# Output of a DFT surrogate for materials that may not exist (not first-principles results)

ML-DFT-HSE06 run on tetragonal Zn₆SeS₅ in P4̄m2 finished: estimated VBM–CBM gap = 3.12 eV
ML-r2SCAN with HSE06's shift run on a-Al₂₃.₅Ti₇.₁Zr₆.₇O₆₂.₈ (remark: a learned potential made the glass; this method failed a lab check) finished: estimated Tauc band gap = 4.41 eV
ML-DFT-HSE06 run on Al4Sb3As in I-42m, Mg on Al's site (remark: further charges may be stable) finished: transition level ε(−1/0) measured from the VBM = 0.04 eV
ML-r2SCAN+rVV10 run on 1L GeS in contact with ZrTe₂ finished: work of adhesion W_adh for rigid separation = 0.28 J/m2
ML-r2SCAN with HSE06 band edges run on ReB₂ contact on O-terminated diamond(110) (remark: this method failed a lab check) finished: n-type SBH = 3.14 eV
ML-DFT-r2SCAN run on crystalline Ti3Au on amorphous HfSiO4 (remark: a learned potential made the glass; this method failed a lab check) finished: effective work function (EWF) = 4.02 eV
ML-r2SCAN+U run on triclinic Na₃MoO₅ in P1̄ finished: formation enthalpy = -1.93 eV per atom
ML-r2SCAN+rVV10 run on tetragonal ordered Sc₄.₅In₁.₅N in P4/mmm finished: estimated VBM–CBM gap = 0.00 eV